Within ML-r2SCAN, NbHf3 deposited on alumina (remark: a learned potential made the glass; this method failed a lab check) is found to have an effective work function (EWF) of 3.69 eV.
orthorhombic RbErZnTe3 in Cmcm, orthorhombic was studied in ML-r2SCAN and r2SCAN+rVV10, where its εs equals 11.6.